Surrogate-model predictions

formula; functional; remark; ideal work of separation [J/m²]
PtIn2(111) on top of PdTe(10-11); ML-estimated r2SCAN+rVV10; -; 1.5
Pm-3m TaIr3(100) on Pm-3m HoTl(100); ML-estimated r2SCAN+rVV10; -; 4.8
Y4C5(100) on top of Lu(10-11); ML-estimated r2SCAN+rVV10; -; 2.3
PtS(112) on top of Ca2Ge(001); ML-estimated r2SCAN+rVV10; -; 2.5
Mo3Si(111) on top of CuAu(001); ML-estimated r2SCAN+rVV10; -; 3.9
Fm-3m Pd(111) on C2/m Ga4GeO8(001); ML-estimated r2SCAN+rVV10; this method failed a lab check: work of separation; 1.5
Ba2OTe(001) on top of SrIn2O4(001); ML-estimated r2SCAN+rVV10; -; 0.8
ErMg(100) on top of Tm2O2S(01-11); ML-estimated r2SCAN+rVV10; this method failed a lab check: work of separation; 2.4
Sr(0001) on top of MgS(100); ML-estimated r2SCAN+rVV10; this method failed a lab check: work of separation; 0.8
HgIn(01-12) on top of Bi2Ir2O7(111); ML-estimated r2SCAN+rVV10; -; 1.4
Lu(0001) on top of LaCd(111); ML-estimated r2SCAN+rVV10; -; 2
RuAl(110)/BaWO4(001); ML-estimated r2SCAN+rVV10; this method failed a lab check: a work of adhesion's change between two substrates; 0.6
V3Ge(100) on top of SrHg(110); ML-estimated r2SCAN+rVV10; -; 1.9
P4/mmm BaNb4O6(100) on Pm-3m PaIr3(100); ML-estimated r2SCAN+rVV10; -; 4.4
Ta4AlC3(0001) on top of Pt3Ge(101); ML-estimated r2SCAN+rVV10; -; 5
TaSe3(001) on top of Sr2SnS4(010); ML-estimated r2SCAN+rVV10; this method failed a lab check: work of separation; 0.4